Li2B3O4N (Pm) was studied in ML-DFT-r2SCAN, where its shear elastic modulus equals 122 GPa. Within ML-DFT-r2SCAN, Nb4Fe9 (R-3m) is found to have a shear elastic modulus of 94 GPa. Within ML-r²SCAN+U+rVV10, Fe4SiBr12F4 (P-1) is found to have a shear elastic modulus of 7 GPa. Within ML-DFT-r2SCAN, SrTlF6 (P-1) is found to have a shear elastic modulus of 19 GPa.